Within ML-r2SCAN meta-GGA, a (112) slab of Ti2Ni9Cu in P4/mmm is found to have a surface energy σ of 2.4 J m⁻².

The (1-12) surface of C18H14ClNO4 in P-1 was studied in ML-r2SCAN+rVV10, where its surface energy σ equals 0.1 J m⁻².

A (101) slab of MgY2Se4 in I-42d was studied in ML-r2SCAN+rVV10, where its surface energy σ equals 0.8 J m⁻².

Within ML-r2SCAN+rVV10, the (100) surface of W7Se10S12 in P1 is found to have a surface energy σ of 0.2 J m⁻².